Estimated by a model fitted to DFT

Within ML-r2SCAN+rVV10, P6$_3$mc Ru$_7$B$_3$(11$\bar{2}$0)/Pm$\bar{3}$m ScPt(110) is found to have an interfacial work of separation of 3.92 J/m².
Within ML-r2SCAN+rVV10, P6/mmm TaB$_2$(0001)/Pm$\bar{3}$m MgAu(111) is found to have an interfacial work of separation of 3 J/m².